Crystal; Symmetry; Theory; Remark; Result
SiGe (Ge content 87.5%)/GaP, coherently strained to (001)-oriented GaAs; -; ML-HSE06 + SOC; this method failed a lab check; hole barrier from the first layer into the second 0.74 eV
LaZnGeF; P4/nmm; ML-r2SCAN; -; bulk modulus 77 GPa